Machine-learning estimates, not calculations

Calculations on TiSi₂(001) (Fddd) on a BaBiO₃(010) (C2/m) substrate with ML-predicted r²SCAN+rVV10 (remark: this method failed a lab check: work of separation) yield an ideal work of separation of 2.53 J/m^2.
With ML-predicted r²SCAN+rVV10, we obtain for Pb(100) (Fm3̄m) on a Bi₂O₂Se(112) (I4/mmm) substrate (remark: this method failed a lab check: work of separation) an ideal work of separation of 0.6 J/m^2.
With ML-predicted r²SCAN+rVV10, we obtain for KSmS₂(101̄1) (R3̄m) on a CuAlS₂(110) (I4̄2d) substrate an ideal work of separation of 0.42 J/m^2.
With ML-predicted r²SCAN+rVV10, we obtain for B₁₃C₂(0001) (R3̄m) on a Ba₅Nb₄O₁₅(0001) (P3̄m1) substrate (remark: this method failed a lab check: work of separation) an ideal work of separation of 3.17 J/m^2.